Estimated by a model fitted to DFT

tetragonal YSi2(103)/InGaZnO4(11-20) interface
functional: estimated r²SCAN+rVV10
remark: this method failed a lab check: work of separation
work of interfacial separation: 1.46 J m-2

Ni3Se2(11-20)/Sb2Se3(100) interface
functional: estimated r²SCAN+rVV10
remark: this method failed a lab check: work of separation
work of interfacial separation: 1.55 J m-2

BiOCl(001)/Ba3GeO(010) interface
functional: estimated r²SCAN+rVV10
work of interfacial separation: 0.73 J m-2

LuPd(110)/V3B4(001) interface
functional: estimated r²SCAN+rVV10
work of interfacial separation: 3.39 J m-2

TiN(100)/RbTmO2(0001) interface
functional: estimated r²SCAN+rVV10
remark: this method failed a lab check: work of separation
work of interfacial separation: 0.28 J m-2

Ti2C(100)/cubic GeTe(110) interface
functional: estimated r²SCAN+rVV10
remark: this method failed a lab check: work of separation
work of interfacial separation: 2.04 J m-2

CoAl(110)/trigonal SiO2(10-11) interface
functional: estimated r²SCAN+rVV10
remark: this method failed a lab check: work of separation
work of interfacial separation: 2.33 J m-2

Ta2N(0001)/MgAu(110) interface
functional: estimated r²SCAN+rVV10
work of interfacial separation: 3.18 J m-2